Surrogate-model predictions

Within estimated HSE06, the nearest-neighbour configuration of one Sn atom in place of a host Ga atom and one Ti atom in place of a host Ga atom in zinc-blende GaP is found to have a binding energy evaluated at the valence band's top of -0.27 eV. Within ML-estimated HSE06, the Ga-on-O substitution and one Al atom in place of a host Zr atom side by side in monoclinic ZrO2 in P21/c is found to have an energy gain upon Al_Zr(-1) + Ga_O(0) → Al_Zr–Ga_O(-1) of 1.42 eV.